Surrogate-model predictions for real and hypothetical materials (not calculations)

* NbRh3 on a GaP (110) substrate: ML-r2SCAN meta-GGA γ_int 0.34 J/m2
* Sr0.5Pb0.5Zr0.25Ge0.75O3/SrTiO3 on BiLuO3(001): an ML model of a dielectric-dependent hybrid + SOC (remark: this method failed a lab check) electron barrier from Sr0.5Pb0.5Zr0.25Ge0.75O3 into SrTiO3 -0.46 eV
* CdF2 (P42/mnm, tetragonal), interstitial fluorine (F_i) diffusion, ion charge: -1, path: the easiest: ML-r2SCAN on a learned potential's paths E_m 0.21 eV
* amorphous SiO2/HfO2 with an oxide layer of 75% Ag and 25% Be: ML-r2SCAN meta-GGA (remark: a learned potential made the glass; this method failed a lab check; the HfO2 is largely crystalline) gate threshold voltage shift -0.816 V